Properties predicted by machine learning for possibly hypothetical materials (not calculations):

[ML-r²SCAN] Nb₂S₆SrTa₂(0 0 1) (space group P4/mmm, No. 123): work function = 2.15 eV
[ML-RPBE] AsCu₂S₃(1 3 1̄) (space group Cc, No. 9): RPBE-calculated oxygen adsorption energy ΔE_O* = 1.48 eV
[ML-HSEsol] AgNb₄P₂S₂₀Tl (space group P1, No. 1): ε_∞ = 5.80
[ML-r²SCAN] HfMn (space group C2/m, No. 12): ΔE_f = -0.08 eV per atom